Wherever a method is named below, the value is a machine-learned estimate of what it would give, not a calculation or measurement. Some random noise has been added.

For a vacancy whose nearest neighbours include one As and three Be in silicon, the full dissociation energy (cost of separating the cluster into a vacancy and individual dopants, all neutral) at the surrogate DFT-HSE06 level of theory is 6.48 eV.
This section concerns Mo (110) in contact with W$_2$C (111) across an interface containing 1.2e15 atoms/cm² of nitrogen (remark: not checked against measurements), whose impurity-modified work of separation in surrogate DFT-r2SCAN is 3.2 J/m2.
The predicted best-site segregation energy for a single zirconium interstitial at the interface of Cu on Si (110) (remark: an idealized interface), using surrogate DFT-r2SCAN, is -1.7 eV.
Surrogate DFT-HSE06 total association energy (energy released when the vacancy and all dopants come together, all species neutral) for the vacancy-centred Te3InV cluster in diamond-cubic Ge: 7.48 eV.
Evaluating the pair binding energy (isolated defects minus complex) for neutral pair from neutral constituents for Zn on Si's site next to interstitial Hf in diamond cubic Si (Fd-3m) with surrogate DFT-HSE06 gives about 2.10 eV.
Using surrogate DFT-HSE06, we find that the binding energy of the complex (neutral pair from neutral constituents, positive if bound) for Al on Si's site next to interstitial Cu in zinc-blende SiGe (F-43m, an ordered alloy) is 1.6 eV.
For the first-neighbour pair formed by an extra vanadium atom on the monolayer and nickel occupying one Mo site in ML MoS$_2$, the neutral-pair binding energy at the surrogate DFT-HSE06 level of theory is 4.90 eV.
Surrogate DFT-r2SCAN puts the segregation energy per atom (most stable interface position minus a position inside the semiconductor) for the VN (rock salt)/Si (100) heterointerface hosting substitutional selenium on the Si site (remark: an idealized interface) at -2.6 eV.
With the surrogate DFT-HSE06 functional, the binding energy of the complex for neutral pair from neutral constituents (energy cost of separating the pair) for a defect pair of an In monovacancy and B incorporated on the Zn sublattice in monoclinic InGaZnO4 (indium gallium zinc oxide) (P2/m, atomically ordered alloy) works out to about 3.25 eV.
In surrogate DFT-r2SCAN, the work of adhesion (energy per area to part the interface into relaxed surfaces, leaving the impurity where the energy is lower) associated with Pt (001) on Pd-ended PdCoO$_2$ (0001) with an amount of oxygen equivalent to 0.82 ML between them (remark: not checked against measurements) is 2.1 J/m2.
